A fitted model's guesses for possibly hypothetical materials (not calculations).

[ML-HSE06] monoclinic Yb3Sm2Ta3V2O20 (110) surface (P2/c), from the bulk band edges (remark: 4f levels left out): valence band maximum below the vacuum level = 8.27 eV
[ML-r2SCAN] SrPbSeO (Pc), (100) surface, from the bulk band edges: valence band maximum below the vacuum level = 4.82 eV
[ML-r2SCAN] MgSc2TiS6 (R-3), (21-31) surface, from the bulk band edges: valence band maximum below the vacuum level = 6.33 eV
[ML-HSE06] tetragonal Hg3CdS4 (101) surface (I-42m), from the bulk band edges: valence band maximum below the vacuum level = 6.27 eV